A fitted model's guesses for possibly hypothetical materials

| compound | space group | case | functional | ΔE_f [eV] |
|---|---|---|---|---|
| Ga11In4Zn | P4mm | neutral V_{In}, under indium-rich conditions | ML-DFT-r2SCAN | 0.2 |